Task: estimate the ML-r²SCAN+rVV10 result for the Pm-3m TiTc(100)/Fd-3m Ca2Ta2O7(100) interface, lattice match 2 (remark: this method failed a lab check).
Answer: work of interfacial separation 1.94 J m-2

Q: What does ML-DFT (r2SCAN) give for Zr2Al4Ga3Ni7 (P3)?
A: The plasma frequency ω_p is 2.96 eV.

Task: estimate the ML-r²SCAN+rVV10 result for the (312) facet of triclinic Be3ZnGa4As4Se4 (P-1, triclinic).
Answer: surface energy γ 0.73 J m-2

Q: What does ML-DFT (r2SCAN) give for V on Hf's site in HfO2 (P21/c) (remark: further charges may be stable)?
A: The (1+/0) thermodynamic transition level above the valence band edge is 1.77 eV.